Machine-learning estimates, not calculations

formula & space group & system & functional & remark & result \\
\hline
HfO2 & Pca21 & vacancy of Hf next to interstitial Na & ML-HSE06 & - & binding energy (positive if they attract) (Fermi level at the conduction band's bottom) 2.01 eV \\
4H-silicon carbide & - & Sc–N complex (ScSi–NSi) & estimated HSE06 & shallow levels aren't counted & transition level above valence band (0/-1) 2.39 eV \\